Estimated by a model fitted to DFT

P4/mmm CuAu(110) on a P6₃/mmc MoTe₂(0001) substrate was studied in ML-r2SCAN+rVV10 (remark: this method failed a lab check: work of separation), where its interfacial work of separation equals 0.93 J/m^2.
R3̄m AgScO₂(0001) on an I4₁/a SrMoO₄(001) substrate was studied in ML-r2SCAN+rVV10, where its interfacial work of separation equals 0.66 J/m^2.
Be(0001) on top of V₂C(110) was studied in ML-r2SCAN+rVV10 (remark: this method has passed no lab check, and failed one on pairs that react), where its interfacial work of separation equals 3.69 J/m^2.
Im3̄m Fe(100) on an Imma Zn₂SnO₄(101) [spinel (111)] substrate was studied in ML-r2SCAN+rVV10 (remark: this method failed a lab check: work of separation), where its interfacial work of separation equals 1.62 J/m^2.
Pa3̄ RuSe₂(100) on a P4/nmm SnO(001) substrate was studied in ML-r2SCAN+rVV10, where its interfacial work of separation equals 0.55 J/m^2.
P2₁3 PdGa(100) on a R3̄ BaSnF₆(112̄0) substrate was studied in ML-r2SCAN+rVV10 (remark: this method failed a lab check: work of separation), where its interfacial work of separation equals 0.39 J/m^2.
Within ML-r2SCAN+rVV10, P2₁3 RhSi(100) on a P6̄m2 MoP(101̄1) substrate is found to have an interfacial work of separation of 3.05 J/m^2.
Pnma NiGe(001) on a P3̄m1 CaCd₂As₂(101̄1) substrate was studied in ML-r2SCAN+rVV10 (remark: this method failed a lab check: work of separation), where its interfacial work of separation equals 1.08 J/m^2.
I4₁/a HfGeO₄(001) on an I4̄2m Zr₃GeO₈(001) substrate was studied in ML-r2SCAN+rVV10, where its interfacial work of separation equals 3.15 J/m^2.
C2/c SrGa4O7(100) on P-3m1 SrMg2N2(10-11) was studied in ML-r2SCAN+rVV10, where its interfacial work of separation equals 1.98 J/m^2.
Fm-3m Pd(111) on R-3c InF3(0001) was studied in ML-r2SCAN+rVV10 (remark: this method failed a lab check: work of separation), where its interfacial work of separation equals 0.81 J/m^2.
Within ML-r2SCAN+rVV10, Cmcm YGe(001) on a Cmcm TiSi₂(001) substrate is found to have an interfacial work of separation of 1.9 J/m^2.